Estimated by a model fitted to DFT

tetragonal TiAl3(001) with a C15 LuIr2(100) overlayer by estimated r2SCAN+rVV10 -> interfacial work of separation 4.67 J/m²